Calculated results with some random noise added

With approximate HSE, we obtain for the (C(O) + C(O)) complex in monoclinic hafnium dioxide (No. 14) (remark: C_O–C_O(+4) has rearranged away from the named sites; a level of C_O–C_O may be missing) a binding energy (C(O)^+ + C(O)^3+ → (C(O)-C(O))^4+, energy released on pairing) of 4.34 eV.